Estimates, from a fitted model

Columns: ML-estimated room-temperature thermal conductivity [W/(m K)]; ML-estimated formation enthalpy [eV/at.]; ML-estimated average atomic volume [Å^3]; ML-estimated bulk modulus [GPa]
YbF [F-43m]: 2.84 -3.0 17.8 62
La2InClO4: 3.06 -3.1 16.9 90
LuO(OLi): 6.0 -3.2 12.2 110
Ni1.4SiPt0.6: 8.7 -0.57 11.9 210
FeP1.9Sb0.1: 15.5 -0.47 13.2 150
CrCoS: 3.46 -0.53 12.7 120
CaAg2SnSe4: 0.462 -0.74 26 39
Cs3GdTe3: 0.61 -1.4 48 13